{"compound": "Bi5Ta2O12", "space_group": "C2/m", "method": "ML-r²SCAN", "states at Fermi level with spin-orbit coupling [per eV per atom]": 0.088}
{"compound": "Ni2PtZn", "space_group": "P4/mmm", "method": "ML-r²SCAN", "longitudinal sound speed [km/s]": 4.92}
{"compound": "BaCaSi4Pd2", "space_group": "I-4m2", "method": "ML-r²SCAN", "states at Fermi level with spin-orbit coupling [per eV per atom]": 0.400}
{"compound": "IrRhSe2Br2", "space_group": "P3m1", "method": "ML-r²SCAN+rVV10", "electron density of states mass [m_e]": 2.06}